Crystal, Space group, System, Theory, Remark, Result
Se2RuSi2, "P4/mbm, No. 127", -, ML-r2SCAN meta-GGA, -, compression modulus 118 GPa
Sc4PN2, "Cmcm, No. 63", (130) facet, an ML model of the study of adsorption in HSE06 (starting from r2SCAN+rVV10's structures), -, O adsorption energy (HSE06) -3.3 eV
Zn3Te2Se, "Cc, No. 9", "nickel on the zinc site (Ni_Zn), at the chemical potential limit most favorable to the defect", ML-r2SCAN+rVV10 with HSE06 band edges, further charges may be stable, defect formation enthalpy with the Fermi energy at midgap 0.6 eV
amorphous Nb0.9Hf0.1O2.1N0.23 on a Ge substrate, -, -, ML-r2SCAN with hybrid band edges, a learned potential made the glass; this method failed a lab check, conduction band offset (barrier for electrons) 1.0 eV
"orthorhombic Bi2TeO5(100) on tetragonal SnO2(100), coincidence cell 3", -, -, ML-r2SCAN+rVV10 with HSE06 band edges, -, valence band offset of Bi2TeO5 with respect to SnO2 1.6 eV
TlCdAlF6, "Imma, No. 74", manganese on the aluminum site (Mn_Al), ML-r2SCAN with HSE06 band edges, further charges may be stable, charge-state transition level (0/−) referenced to the VBM 3.8 eV
Ba4YTaO8, P-1, -, ML-r2SCAN+U, -, electron effective mass m* 0.8 m_e
ZrVN3, "Pnma, No. 62", (110) facet, ML-r2SCAN meta-GGA, -, VBM depth below vacuum 6.0 eV
Ti(0001) on LiGaO2(010) (β-NaFeO2 structure), -, -, ML-r2SCAN+rVV10 with HSE06 band edges, -, n-type SBH 0.7 eV
SrMgIn2O5, "P21, No. 4", -, ML-r2SCAN meta-GGA, -, electron effective mass m* 0.3 m_e
Pm-3m VTc(110) on P42/mnm SnO2(100), -, -, ML-r2SCAN+rVV10, this method failed a lab check, interfacial work of separation 4.0 J/m^2
CaCu2O4, I41/a, N on O's site, ML-HSE06 hybrid DFT, further charges may be stable, charge-state transition level (+/0) referenced to the VBM 0.9 eV
Au2Bi on GaN(10-10), -, -, ML-r2SCAN with HSE06 band edges, this method failed a lab check, n-type SBH 1.1 eV
KNbO3/PbZr0.5Ti0.5O3 on LaGa0.25Sc0.75O3(001), -, -, an ML model of a dielectric-dependent hybrid + SOC, this method failed a lab check, conduction band offset of PbZr0.5Ti0.5O3 with respect to KNbO3 1.1 eV
SRO, "P63/mmc, No. 194", (10-10) facet, ML-r2SCAN meta-GGA, -, vacuum work function 3.6 eV
junction between AgTaO3 and Sr0.5Pb0.5Sn0.25Ti0.75O3 on Ca0.5Pb0.5SnO3(001), -, -, an ML model of a dielectric-dependent hybrid + SOC, this method failed a lab check, conduction band offset of Sr0.5Pb0.5Sn0.25Ti0.75O3 with respect to AgTaO3 -0.2 eV
junction between PbTi0.75Hf0.25O3 and SrSnO3 on PbTiO3(001), -, -, an ML model of a dielectric-dependent hybrid + SOC, this method failed a lab check, valence band offset of PbHf0.25Ti0.75O3 with respect to SrSnO3 1.7 eV
C12H12Cl2CuN8O8, C2/m, -, ML-r2SCAN+rVV10, -, electron effective mass m* 19 m_e
junction between KTaO3 and LaLu0.75Al0.25O3 on LaScO3(001), -, -, an ML model of a dielectric-dependent hybrid + SOC, this method failed a lab check, conduction band offset of LaAl0.25Lu0.75O3 with respect to KTaO3 3.1 eV
Ti3Ga, "R-3m, No. 166", -, ML-r2SCAN meta-GGA, -, enthalpy of formation -0.3 eV per atom
a-La24.4Sc15.6O60, -, -, ML-r2SCAN with HSE06's shift, a learned potential made the glass; this method failed a lab check, predicted optical band gap Eg from the Tauc plot 5.1 eV
KPt2, "Fd-3m, No. 227", (100) facet, ML-r2SCAN meta-GGA, -, surface energy σ 1.0 J/m^2
Cr(110) bonded to ReB2(10−10) (rhenium diboride type), -, -, ML-r2SCAN+rVV10, this method failed a lab check, interfacial work of separation 5.1 J/m^2
TbSbTeO6, "P-31c, No. 163", -, ML-r2SCAN+U, -, electron effective mass m* 0.8 m_e
eta-carbide Mo3Ni3C, -, (111) facet, ML-RPBE, -, DFT-RPBE adsorption energy E_ads of H -0.7 eV
Ti2MnPdPt2Al2, "P-4m2, No. 115", -, ML-r2SCAN meta-GGA, -, compression modulus 180 GPa
GeSi3C4, "Pmn21, No. 31", -, ML-r2SCAN meta-GGA, -, ε∞ (r2SCAN) 6.8
LaCu2Si, "R-3m, No. 166", -, ML-r2SCAN meta-GGA, -, rigidity modulus 38 GPa
RbCdI3, "P63/mmc, No. 194", -, ML-HSE06 hybrid DFT, -, predicted Eg 3.1 eV
Ba2SO2Br, "R-3m, No. 166", -, ML-r2SCAN+rVV10, without LO-TO splitting, top zone-centre optical mode 857 cm⁻¹
amorphous Y0.9Zn0.1O1.45 on a GaN substrate, -, -, ML-r2SCAN with hybrid band edges, a learned potential made the glass; this method failed a lab check, conduction band offset (barrier for electrons) 1.2 eV
Zn4PS2Br, I-4, -, ML-HSE06 hybrid DFT, -, predicted Eg 2.9 eV